Estimates, from a fitted model

For each compound: ML-estimated thermal conductivity κ [W/(cm K)]; ML-estimated rigidity modulus [GPa]; ML-estimated linear thermal expansion coefficient [10⁻⁶/K]; ML-estimated formation enthalpy per atom [eV/atom]
SbCl0.15F2.85: 0.0083 11.5 26 -2.31
As4 Er1 H1 O12: 0.0347 34.9 9 -1.82
NiHf2Se4: 0.0150 34.4 11 -1.25
Ca2.9Fe0.1Al2Si3O12H0.28: 0.058 105 6.7 -3.37
gallium(I) chloride (GaCl): 0.0126 9.7 27 -0.92
orthorhombic manganese copper sulfide Mn2CuS3 (Cmce): 0.0255 24.6 11 -0.77
BeAl1.99Cr0.01O4 (Pnma): 0.303 163 7.5 -3.43
Cu3TaS3.86Se0.14: 0.0332 23.8 11 -0.71
NaYbTe2: 0.0126 16.6 22 -1.42
Mg2S3: 0.0321 33.7 13 -1.30
Cu0.8Li0.2FeSe2: 0.0335 18.5 11 -0.43
MnHo2Se4: 0.0221 21.8 7.7 -1.72
Mg10AgAs7: 0.0218 30.1 14 -0.70
Er2Si2S7: 0.0173 25.5 8 -1.51
Ge1 Nb2 O6: 0.0262 63 6.0 -2.53
tantalum cobalt antimonide TaCo2Sb: 0.125 72 10 -0.28
ytterbium iron oxide Yb3Fe5O12: 0.052 67 7.7 -2.49
Ag3 Ho2 Na2 S10 Sc3: 0.0120 30.2 14 -1.68
orthorhombic lithium silver arsenide Li2AgAs (C222_1): 0.0233 30.8 24 -0.53
Mg2Ge0.72Si0.28: 0.0389 47.3 14 -0.33
LiDyTe2: 0.0143 21.1 19 -1.46
Hg0.61Cd0.39Te: 0.0096 14.5 4.6 -0.29
AgSb3SeS4: 0.0062 14.0 17 -0.26
scandium magnesium antimonide ScMgSb: 0.137 40.1 15 -0.73
Bi2 Br3 Cs3 I6: 0.00201 6.8 35 -1.12
copper(II) stannate (CuSnO3): 0.072 51 8 -1.44
Br1 H2 Na1 O1: 0.0141 10.8 32 -1.36
Be1 P2 Si1: 0.65 72 4.3 -0.50
Rb2SeOF4: 0.0073 9.1 39 -2.25
gadolinium scandium selenide Gd0.9Sc1.1Se3: 0.0121 32.9 13 -1.99
Si2As3Pd5: 0.093 32.7 14 -0.47
Li2 O6 Se1 Zr1: 0.0356 77 13 -2.22